Estimated by a model fitted to DFT

When a lanthanum tantalate (001) (P2<sub>1</sub>/c)/potassium bismuthide (0001) (P6<sub>3</sub>/mmc) stack is calculated with surrogate r2SCAN+rVV10, the work per unit area to separate the interface into two free surfaces is 0.8 J m-2. When Fm-3m Pd(111) on Fm-3m Li3Sb(111) is calculated with surrogate r2SCAN+rVV10 (remark: this method failed a lab check: work of separation), the work per unit area to separate the interface into two free surfaces is 1.93 J m-2. When Fm-3m Rh(111) on C2/m Ta2Te3(20-1) is calculated with surrogate r2SCAN+rVV10, the work per unit area to separate the interface into two free surfaces is 1.45 J m-2. When a nickel carbide (11-23) (R-3c)/NbIr(100) (P4/mmm) stack is calculated with surrogate r2SCAN+rVV10, the work per unit area to separate the interface into two free surfaces is 4.68 J m-2. When a molybdenum(110) (Im-3m)/KSnAs(10-10) (P6<sub>3</sub>mc) stack is calculated with surrogate r2SCAN+rVV10 (remark: this method failed a lab check: work of separation), the work per unit area to separate the interface into two free surfaces is 2.19 J m-2. When a Pt<sub>2</sub>Te<sub>3</sub>(0001) (R-3m)/ruthenium diboride (110) (Pmmn) stack is calculated with surrogate r2SCAN+rVV10, the work per unit area to separate the interface into two free surfaces is 1.12 J m-2. When I4/mcm Ni2B(110) on R-3m Bi2Se3(0001) is calculated with surrogate r2SCAN+rVV10 (remark: this method failed a lab check: work of separation), the work per unit area to separate the interface into two free surfaces is 1.68 J m-2. We ran surrogate r2SCAN+rVV10 on a VFeSb(110) (F-43m)/copper gallium sulfide (101) (I-42d) stack and found that its work per unit area to separate the interface into two free surfaces is 1.8 J m-2. We ran surrogate r2SCAN+rVV10 on an YbPd(110) (Pm-3m)/diplatinum silicide (112) (I4/mmm) stack and found that its work per unit area to separate the interface into two free surfaces is 2.93 J m-2. When a barium zirconate (100) (Pm-3m)/chromium disilicide (10-10) (P6<sub>2</sub>22) stack is calculated with surrogate r2SCAN+rVV10, the work per unit area to separate the interface into two free surfaces is 2.02 J m-2. We ran surrogate r2SCAN+rVV10 on a cesium hexachlorostannate (111) (Fm-3m)/rubidium oxide (111) (Fm-3m) stack and found that its work per unit area to separate the interface into two free surfaces is 0.44 J m-2. We ran surrogate r2SCAN+rVV10 on a molybdenum diphosphide (010) (Cmc2<sub>1</sub>)/bismuth(01-12) (R-3m) stack and found that its work per unit area to separate the interface into two free surfaces is 0.71 J m-2. We ran surrogate r2SCAN+rVV10 on F-43m BeSe(110) on I41/amd TiO2(101) and found that its work per unit area to separate the interface into two free surfaces is 1.19 J m-2. We ran surrogate r2SCAN+rVV10 on F-43m InP(110) on P2/c MgWO4(110) and found that its work per unit area to separate the interface into two free surfaces is 0.45 J m-2. We ran surrogate r2SCAN+rVV10 on P63/mmc Ru(10-11) on P63/mmc MnAs(10-11) and found that its work per unit area to separate the interface into two free surfaces is 3.56 J m-2. When an Ag<sub>3</sub>PSe<sub>4</sub>(010) (Pmn2<sub>1</sub>)/zinc selenide (111)A (F-43m) stack is calculated with surrogate r2SCAN+rVV10, the work per unit area to separate the interface into two free surfaces is 0.49 J m-2.